Estimates for ideal, clean interfaces

| compound | method | remark | work of separation [J/m²] |
|---|---|---|---|
| tetragonal TiAl(101)/tetragonal NbAs(001) junction | estimated r2SCAN+rVV10 | - | 4.09 |
| C2/c LuNbO4(010) on Fm-3m LiI(111) | estimated r2SCAN+rVV10 | - | 0.46 |
| cubic AgBr(110)/rhombohedral RbTbS2(10-14) junction | estimated r2SCAN+rVV10 | - | 0.78 |
| body-centered cubic W(110)/cubic NaBr(100) junction | estimated r2SCAN+rVV10 | this method failed a lab check: work of separation | 0.38 |
| Cmcm CaSO4(010) on I23 Bi12SiO20(100) | estimated r2SCAN+rVV10 | - | 0.51 |
| rhombohedral KSmS2(10-14)/P-AuBr(001) junction | estimated r2SCAN+rVV10 | - | 0.35 |
| tetragonal TaO2(100)/monoclinic ScNbO4(010) junction | estimated r2SCAN+rVV10 | this method failed a lab check: work of separation | 1.44 |
| tetragonal FePt(101)/W5Si3-type V5Si3(100) junction | estimated r2SCAN+rVV10 | - | 4.42 |